Calculated results with some random noise added

Vanadium migration by the interstitial mechanism in AlAs (space group F-43m) (zinc-blende, charge +2, unpaired electrons: 3) was studied in approximate HSE, where its three-dimensional migration energy equals 1.93 eV. Within approximate r²SCAN, interstitial Mo (Mo<sub>i</sub>) diffusion in rutile germanium(IV) oxide (net charge +5, unpaired electrons: 1) (remark: r2SCAN's barrier changed by +0.49 eV from the smaller supercell to the larger, so it may not be converged in the cell's size) is found to have a migration energy barrier along the [0 1 0] direction of 2.55 eV. Na migration by the interstitial mechanism in WS2 (space group P63/mmc) (bulk 2H, charge +1) was studied in approximate r²SCAN (remark: r2SCAN's barrier changed by -0.16 eV from the smaller supercell to the larger, so it may not be converged in the cell's size), where its migration energy for two-dimensional diffusion in the (0 0 1) plane equals 1.12 eV. Vacancy-mediated Ga diffusion on the B sublattice in zinc-blende boron monoarsenide (triply negative) was studied in approximate r²SCAN (remark: The r2SCAN search in 216 sites also met a path whose top is at only about 3.4 eV), where its three-dimensional migration energy equals 3.93 eV. Interstitial Si (Si<sub>i</sub>) diffusion in hexagonal lanthanum sesquioxide (net charge +4) was studied in approximate r²SCAN (remark: The lowest form's or the saddle's largest moves, in the smaller cell and then in HSE06, add up to over 0.8 Å, so HSE06's value is less sure), where its migration energy for two-dimensional diffusion in the (0 0 1) plane equals 1.56 eV. Vacancy-mediated Si diffusion on the Hf sublattice in monoclinic hafnium(IV) oxide (net charge -4) was studied in approximate r²SCAN, where its migration energy barrier along the [1 -1 -1] direction equals 4.93 eV. Within approximate r²SCAN, interstitial Co (Co<sub>i</sub>) diffusion in tetragonal strontium titanium trioxide (doubly positive, unpaired electrons: 1) (remark: The search reached its limit of time before it had tried every likely hop, so a lower path is likelier than usual; If the spin changes on the way, to 3 unpaired electrons, the barrier in r2SCAN could be as low as 1.56 eV; If the spin changes on the way, to 3 unpaired electrons, the barrier in HSE06 could be as low as 1.48 eV) is found to have a three-dimensional migration energy of 2.29 eV. Interstitial In (In<sub>i</sub>) diffusion in zinc-blende ZnSe (triply positive) was studied in approximate HSE, where its three-dimensional migration energy equals 1.88 eV. Interstitial Au (Au<sub>i</sub>) diffusion in corundum aluminum(III) oxide (singly positive) was studied in approximate r²SCAN, where its three-dimensional migration energy equals 1.46 eV. Interstitial W (W<sub>i</sub>) diffusion in diamond-cubic germanium (net charge 0) was studied in approximate r²SCAN (remark: At the highest saddle the closed shell isn't the lowest electronic state; If the spin changes on the way, to 2 unpaired electrons, the barrier in r2SCAN in the smaller cell could be as low as 0.76 eV; If the spin changes on the way, to 4 unpaired electrons, the barrier in r2SCAN in the smaller cell could be as low as 0.84 eV), where its three-dimensional migration energy equals 1.43 eV. Within approximate r²SCAN, interstitial Li (Li<sub>i</sub>) diffusion in zinc-blende ZnTe (singly positive) is found to have a three-dimensional migration energy of 0.21 eV. Within approximate r²SCAN, As migration by the interstitial mechanism in SnO2 (space group P42/mnm) (rutile, charge +5) is found to have a migration energy barrier along the [0 0 1] direction of 1.23 eV. Within approximate r²SCAN, Sn migration by the interstitial mechanism in TiO2 (space group I41/amd) (anatase, charge +4) (remark: In r2SCAN a form with the displaced host atom further from the guest, or the host further rearranged, lies up to 0.2 eV below the lowest compact form) is found to have a three-dimensional migration energy of 1.32 eV. Within approximate r²SCAN, interstitial Al (Al<sub>i</sub>) diffusion in β-gallium sesquioxide (triply positive) is found to have a migration energy barrier along the [0 0 1] direction of 1.01 eV. Vacancy-mediated Y diffusion on the Al sublattice in wurtzite aluminium nitride (triply negative) was studied in approximate r²SCAN, where its migration energy for two-dimensional diffusion in the (0 0 1) plane equals 3 eV. Within approximate r²SCAN, S migration by the vacancy mechanism in WSe2 (space group P63/mmc) (bulk 2H, on Se's site, paired with a vacancy of Se, charge 0) is found to have a migration energy for two-dimensional diffusion in the (0 0 1) plane of 3.7 eV. Mg migration by the interstitial mechanism in Y2O3 (space group Ia-3) (bixbyite, charge +2) was studied in approximate r²SCAN, where its three-dimensional migration energy equals 1 eV. Within approximate r²SCAN, interstitial Ti (Ti<sub>i</sub>) diffusion in rhombohedral lithium metatantalate (net charge +4) is found to have a three-dimensional migration energy of 2.87 eV. Within approximate r²SCAN, vacancy-mediated Fe diffusion on the In sublattice in zinc-blende indium monophosphide (triply negative, unpaired electrons: 5) is found to have a three-dimensional migration energy of 1.14 eV.